IrGe (101) on a ZnGeN₂ (010) substrate
functional: ML-r²SCAN+rVV10
remark: this method failed a lab check
work of separation: 2.2 J/m²

monoclinic BaSrTaN₃ (barium strontium tantalum nitride) (C2/c, No. 15)
functional: ML-r²SCAN
electron effective mass: 0.8 m_e

triclinic Bi₂Li₂Se₃S (P1, No. 1), neutral Li vacancy (V_Li), μ_Li at the Li-rich limit
functional: ML-r²SCAN
formation energy: 2.7 eV

film of Co (0001) on orthorhombic perovskite-type LaScO₃ (001)
functional: ML-r²SCAN+rVV10 with HSE06 band edges
electron barrier: 2.3 eV

KLuS₂ (0001) on a ZnGa₂O₄ (111) substrate
functional: ML-r²SCAN+rVV10
remark: this method failed a lab check
work of separation: 1.7 J/m²

rhombohedral Na₄BiPu₃S₈ (sodium bismuth plutonium sulfide) (R3̄m, No. 166)
functional: ML-r²SCAN
estimated band gap: 0.7 eV

monoclinic Y₄C₃ (yttrium carbide) (C2/m, No. 12), (311̄) facet
functional: ML-r²SCAN
surface energy: 1.1 J/m2

NaF (100)/Sr₄P₂O (001) heterojunction
functional: ML-r²SCAN+rVV10 with HSE06 band edges
valence offset (film less substrate): -5.6 eV

film of Pt₃Sn (111) on Co2Si-type Ni₂Si (210)
functional: ML-r²SCAN+rVV10
remark: this method failed a lab check
work of separation: 3.4 J/m²

tetragonal Pd₂RhSn intermetallic (I4̄m2, No. 119)
functional: ML-r²SCAN
plasma frequency: 4.9 eV

PtSn (101̄0)/hexagonal GaN (0001)B interface, coincidence cell 3
functional: ML-r²SCAN+rVV10 with HSE06 band edges
remark: this method failed a lab check
electron barrier: 1.1 eV

film of Au (111) on Si-terminated W5Si3-type W₅Si₃ (110)
functional: ML-r²SCAN+rVV10
remark: this method failed a lab check
work of separation: 2.3 J/m²